Formula & Space group & System & Theory & Remark & Donor level (+1/0) above E$_v$ [eV] \\
\hline
HgCu$_2$SiTe$_4$ & I-42m & point defect Si$_{\mathrm{Cu}}$ & ML-HSE06 & further charges may be stable & 0.82 \\